# Machine-learning estimates for real and hypothetical materials

We ran ML-r2SCAN with HSE06's shift on amorphous Si30.3Ca3.3B2.2Zr1.1O50.5N12.6 (remark: a learned potential made the glass; this method failed a lab check) and found that its estimated Tauc band gap is 5.1 eV. When amorphous Al96Ti4 oxide is calculated with ML-r2SCAN with HSE06's shift (remark: a learned potential made the glass; this method failed a lab check), the estimated Tauc band gap is 4.4 eV. We ran ML-r2SCAN with HSE06's shift on amorphous Si23.9Sr6.3Zn5.6Hf1.5O62.7 (remark: a learned potential made the glass; this method failed a lab check) and found that its estimated Tauc band gap is 5.6 eV. We ran ML-r2SCAN with HSE06's shift on amorphous B14.7Ta14Ba7.2O64.2 (remark: a learned potential made the glass; this method failed a lab check) and found that its estimated Tauc band gap is 5.0 eV. We ran ML-r2SCAN with HSE06's shift on amorphous germanium-tellurium-selenium (12 at.% Ge, 61 at.% Te and 27 at.% Se) (remark: a learned potential made the glass; this method failed a lab check) and found that its estimated Tauc band gap is 0.7 eV. We ran ML-r2SCAN with HSE06's shift on amorphous Mg43.3Y5.4O51.3 (remark: a learned potential made the glass; this method failed a lab check) and found that its estimated Tauc band gap is 4.4 eV. When amorphous Lu22.4B17.6O60 is calculated with ML-r2SCAN with HSE06's shift (remark: a learned potential made the glass; this method failed a lab check), the estimated Tauc band gap is 6.0 eV. We ran ML-r2SCAN with HSE06's shift on amorphous Si24Zr6.2P2.6O67.1 (remark: a learned potential made the glass; this method failed a lab check) and found that its estimated Tauc band gap is 6.1 eV. When amorphous arsenic-tellurium-selenium (17 at.% As, 56 at.% Te and 27 at.% Se) is calculated with ML-r2SCAN with HSE06's shift (remark: a learned potential made the glass; this method failed a lab check), the estimated Tauc band gap is 0.7 eV. We ran ML-r2SCAN with HSE06's shift on amorphous Mg69P31 oxide (remark: a learned potential made the glass; this method failed a lab check) and found that its estimated Tauc band gap is 5.9 eV. When amorphous Al25.1Ti10.5Hf1.9O62.5 is calculated with ML-r2SCAN with HSE06's shift (remark: a learned potential made the glass; this method failed a lab check), the estimated Tauc band gap is 4.3 eV. We ran ML-r2SCAN with HSE06's shift on amorphous Hf18.6Al13.8Mg7.1O51.4N9.1 (remark: a learned potential made the glass; this method failed a lab check) and found that its estimated Tauc band gap is 4.4 eV. When amorphous silicon-arsenic-tellurium-selenium (9 at.% Si, 8 at.% As, 11 at.% Te and 72 at.% Se) is calculated with ML-r2SCAN with HSE06's shift (remark: a learned potential made the glass; this method failed a lab check), the estimated Tauc band gap is 1.3 eV. We ran ML-r2SCAN with HSE06's shift on amorphous Si22.4Te8.1Bi3.4O66.1 (remark: a learned potential made the glass; this method failed a lab check) and found that its estimated Tauc band gap is 4.2 eV. When amorphous Al75La14Si11 oxide is calculated with ML-r2SCAN with HSE06's shift (remark: a learned potential made the glass; this method failed a lab check), the estimated Tauc band gap is 6.4 eV. We ran ML-r2SCAN with HSE06's shift on amorphous Zn85Sr15 oxynitride with 15% N (remark: a learned potential made the glass; this method failed a lab check) and found that its estimated Tauc band gap is 2.2 eV. We ran ML-r2SCAN with HSE06's shift on amorphous Al20.2La17.8Ba2.4O59.5 (remark: a learned potential made the glass; this method failed a lab check) and found that its estimated Tauc band gap is 5.6 eV. We ran ML-r2SCAN with HSE06's shift on amorphous lead-hafnium-sulfur (10 at.% Pb, 8 at.% Hf and 82 at.% S) (remark: a learned potential made the glass; this method failed a lab check) and found that its estimated Tauc band gap is 1.7 eV. We ran ML-r2SCAN with HSE06's shift on amorphous Sc22.2Zr14.8O63 (remark: a learned potential made the glass; this method failed a lab check) and found that its estimated Tauc band gap is 5.2 eV. When amorphous germanium-antimony-tellurium-selenium (17 at.% Ge, 16 at.% Sb, 8 at.% Te and 59 at.% Se) is calculated with ML-r2SCAN with HSE06's shift (remark: a learned potential made the glass; this method failed a lab check), the estimated Tauc band gap is 1.5 eV. When amorphous Ti28.4P4.2O67.4 is calculated with ML-r2SCAN with HSE06's shift (remark: a learned potential made the glass; this method failed a lab check), the estimated Tauc band gap is 4.1 eV. We ran ML-r2SCAN with HSE06's shift on amorphous Zn51S27Hf12Ga10 oxide (remark: a learned potential made the glass; this method failed a lab check) and found that its estimated Tauc band gap is 4.6 eV. We ran ML-r2SCAN with HSE06's shift on amorphous Si29.9Al6.4B3.6O30.6N29.4 (remark: a learned potential made the glass; this method failed a lab check) and found that its estimated Tauc band gap is 5.2 eV. We ran ML-r2SCAN with HSE06's shift on amorphous (HfO2)0.71(Ta2O5)0.148(Y2O3)0.142 (remark: a learned potential made the glass; this method failed a lab check) and found that its estimated Tauc band gap is 5.0 eV.